A fitted model's guesses for known or invented materials

ML-r2SCAN run on LuZr9HgIO12 [I4mm] finished: estimated electronic band gap = 0.0 eV
ML-r²SCAN+U run on Na8Sn4O11 [P1] finished: shear modulus of elasticity = 42 GPa
ML-r2SCAN run on La2Ag3Zn2 [Cmcm], Vac_La× center, La-rich conditions finished: formation energy = 2.6 eV
ML-r2SCAN run on CoIn/a-Al2O3, with 7 interfacial O atoms per nm² (remark: a learned potential made the glass; this method failed a lab check) finished: effective work function (EWF) = 5.1 eV
ML-HSE06 run on Ba2CaCu3Se3F3 [P4/nmm], Vac_Se center (remark: further charges may be stable) finished: charge-state transition level (0/-) referenced to the VBM = 2.2 eV
ML-r²SCAN+rVV10 run on CaZrBi2 [R-3m] finished: ωp = 2.5 eV
ML-r²SCAN+rVV10 run on LuAlI bilayer (remark: this method failed a lab check) finished: work of separation = 0.26 J/m²
ML-r²SCAN+rVV10 run on Pm-3m Ca3BiN(110) on Fm-3m CaSe(100) (remark: this method failed a lab check) finished: work of separation = 0.5 J/m²
ML-r2SCAN run on Hf2CrPt9 [P4/mmm] finished: heat of formation = -0.9 eV per atom
ML-r²SCAN+rVV10 with HSE06 band edges run on Ta (111) (Im-3m)/La2Si2O7 (001) (P21/c) stack (remark: this method failed a lab check) finished: ΦBn = 2.4 eV
ML-r²SCAN+rVV10 run on CoSb3C8N8H20F24 [P1] finished: effective mass of a hole (m*h) = 29 mₑ
ML-r2SCAN run on Ca3Sc3Ga4Si4Pt6 [Pm] finished: ωp = 3.4 eV
ML-r2SCAN run on CuAuS4 [P2/c] finished: effective mass of a hole (m*h) = 0.6 mₑ
ML-r²SCAN+rVV10 run on KBaPS4 [P42/mnm] finished: shear modulus of elasticity = 11 GPa
ML-r2SCAN run on Sr3FeVN4 [P21/m] finished: shear modulus of elasticity = 39 GPa
ML-r2SCAN run on Sc4Se3SCl4 [Cmm2] finished: electronic part of the relative permittivity at the r²SCAN level = 5.3
ML-PBEsol run on (151) Ta9NbCr3Mo10 surface [Cmmm] finished: surface energy σ = 3.1 J/m²
ML-RPBE run on (210) GaFeSi surface [Pnma] finished: adsorption energy of atomic carbon at the GGA-RPBE level = 2.6 eV
ML-DD-r²SCANH with spin-orbit coupling run on LiAl3As2Se2 [P-4m2] finished: estimated electronic band gap = 2.9 eV
ML-r2SCAN run on Sc5Ni2Te [I4/mcm] finished: ωp = 1.9 eV
ML-r²SCAN+rVV10 run on amorphous Ga45Se33Zn22 oxide (remark: a learned potential made the glass) finished: mass density (ρ) = 4.8 g/cc
ML-r²SCAN with HSE06 band edges run on VCoSi on 3C-SiC (001) (remark: this method failed a lab check) finished: ΦBn = 0.4 eV
ML-HSE06 run on krieselite (Al2GeO4F2), S_F center (remark: further charges may be stable) finished: charge-state transition level (+/0) referenced to the VBM = 2.4 eV
ML-r²SCAN+rVV10 with HSE06 band edges run on Na2S (111) (Fm-3m)/LuN (100) (Fm-3m) heterostructure finished: VBO (Na2S − LuN) = -1.9 eV
ML-r2SCAN run on ordered Ta4Zn0.5Cd0.5Se8 [R-3m] finished: ωp = 1.8 eV
ML-r2SCAN run on Sc on ZnO (0001) finished: areal energy density of the interface = -7.1 J/m²
ML-r2SCAN run on chlorine in aluminum at 750 K finished: segregation free energy at grain boundaries (ΔF_seg) = -1.4 eV
ML-r2SCAN run on Na6GdSb3 [R-3m] finished: direction-averaged phonon thermal conductivity of the isotopically pure crystal at 300 K from the Boltzmann transport equation with r2SCAN = 0.8 W/(m K)
ML-r2SCAN run on Pd3Co2Rh2 [R-3m] finished: heat of formation = 0.1 eV per atom
ML-r²SCAN+rVV10 with HSE06 band edges run on Ag (100)/single-layer WS2 contact (remark: this method failed a lab check) finished: ΦBn = 0.5 eV
an ML model of a dielectric-dependent hybrid + spin-orbit coupling run on PbTi0.5Sn0.5O3/Y0.5Bi0.5Al0.25Sc0.75O3 interface on a (001) SrTiO3 substrate (remark: this method failed a lab check) finished: CBO (Y0.5Bi0.5Al0.25Sc0.75O3 − PbSn0.5Ti0.5O3) = 1.2 eV
ML-r2SCAN run on W2ReRu3 [P2/c] finished: bulk resistivity at room temperature = 21 uOhm cm